Neural-network predictions for real and hypothetical materials (not simulated directly).

Calculations on I-42d CuAlSe2(101) on P63/mmc Ti3Al(10-10) with ML-r2SCAN+rVV10 (remark: this method failed a lab check) yield a separation work of 2.3 J m⁻².
Calculations on single-layer α-In2Se3 (tetrahedral In down) contacted by Bi(0001) with ML-r2SCAN+rVV10 yield an unrelaxed separation energy per unit area of 0.2 J m⁻².
With ML-HSE06 hybrid DFT, we obtain for FeGe3O7Br (P-1) an estimated band-gap energy of 3.2 eV.
Calculations on single-layer SnSe contacted by VN(100) with ML-r2SCAN+rVV10 with HSE06 band edges (remark: this method failed a lab check) yield an n-type SBH of 0.4 eV.
With ML-r2SCAN meta-GGA, we obtain for the (1-20) facet of Lu4Zr3O12 (P-1, triclinic) a surface energy γ of 1.1 J m⁻².
With ML-r2SCAN+rVV10, we obtain for C6H15Cl2N (P-1, triclinic) an effective mass (holes) of 8 m₀.
With ML-r2SCAN meta-GGA, we obtain for Ba2Au6As3 (P-62m, hexagonal) a Drude plasma frequency of 2.7 eV.
Calculations on Ru7Bi3Ag20 (Cmm2, orthorhombic) with ML-r2SCAN meta-GGA yield an estimated band-gap energy of 0.0 eV.